Estimated by a model fitted to DFT

compound  method  separation work [J m-2]
P4/mmm MnPt(110) on I4/mcm Ta2Ni(211)  ML-estimated r2SCAN+rVV10  4.58
I4/mcm Ir3Si(101) on P63/mmc Nb2GaC(0001)  ML-estimated r2SCAN+rVV10  6.28